# A fitted model's guesses for possibly hypothetical materials

SnPtAgGe (space group No. 129)
functional: ML-r2SCAN
plasmonic quality −ε1/ε2 at 633 nm: 0.39

GeB (space group P4/nmm)
functional: ML-r2SCAN
plasmonic quality −ε1/ε2 at 633 nm: 0.22